A machine-learned model estimated all of the following values to approximate the stated functional; they are not calculations or measurements. Some random noise has been added.

In the surrogate HSE06 description of a pair of adjacent defects in monoclinic ZrO2 comprising a single vanadium interstitial and one Mn atom in place of a host Zr atom, the defect binding energy (pair and separate parts all uncharged, positive means bound) is 6.2 eV.
For the defect-pair binding energy of an extra S atom on the monolayer next to the F_S substitutional defect in monolayer WS2 (remark: all defects neutral), surrogate HSE06 yields 2.5 eV.
The table lists the surrogate HSE06 neutral binding energy (referenced to the two isolated neutral defects, positive if pairing is favoured) for germanium containing an interstitial Ni atom and the Si-on-Ge substitution as nearest neighbours as 0.21 eV.
If surrogate HSE06 is used for Si with an interstitial Zn atom sitting right next to B substituting for Si, the resulting binding energy (energy released when two neutral defects form a neutral pair) is 1.3 eV.
Surrogate HSE06 puts the defect binding energy (pair and separate parts all uncharged, positive means bound) for a defect pair in CeO2 with the Ce vacancy next to the Ni_i defect at 5.07 eV.
The table lists the surrogate HSE06 pair binding energy (energy of the isolated neutral defects minus that of the neutral pair) for the Ni_Ge substitutional defect and the vanadium-on-Ge substitution in adjacent positions in the SiGe (F-43m) lattice as about 1.17 eV.
According to surrogate r2SCAN, the interface segregation energy (referenced to the dopant inside the semiconductor, negative if the best interface site attracts it) for one N atom in place of a host Si atom at the interface between Cr and Si(001) (remark: an idealized interface) equals about -2.0 eV.
Our surrogate HSE06 estimate of the interstitial binding energy (relative to the existing neutral cluster and a distant neutral interstitial, positive if bound) for one Ni atom in an interstitial position attached to a vacant site bordered by one Se in substitutional positions in germanium is 3.3 eV.
Evaluating the relaxed separation energy per unit area for a film of Ca(001) on Ga2O3(100) (β-gallia structure) with O impurities at 9.1e14 cm⁻² at the interface (remark: this method failed a lab check: a work of adhesion's change between two substrates) with surrogate r2SCAN+rVV10 gives 1.24 J/m².
In the surrogate r2SCAN description of a single Cu interstitial located at the Si(001)/HfN boundary (remark: an idealized interface), the segregation energy per dopant atom is -1.2 eV.
Note on the 1NN complex of the Co_i defect with one Ru atom in an interstitial position in wurtzite AlN (remark: all defects neutral): pair binding energy with surrogate HSE06 is 1.1 eV.
The table lists the surrogate r2SCAN+rVV10 relaxed separation work (lower of the values for leaving the impurity on the film or on the substrate) for Sb(0001) on AlN(11-20) (wurtzite structure) with 2.8 atoms/nm² of B trapped beneath the film (remark: this method failed its lab check) as 0.9 J/m².
